Surrogate-model predictions

* TiO2 (space group I41/amd), Sb migration by the vacancy mechanism, anatase, on Ti's site, paired with a vacancy of Ti, charge -3: ML-estimated HSE06 hybrid DFT migration barrier 2.72 eV